Estimated by a model fitted to DFT

{"formula": "B2 HoMg(110)/C15 ScNi2(100) stack", "xc": "ML-r²SCAN+rVV10", "ideal work of separation (W_sep) [J/m^2]": 2.98}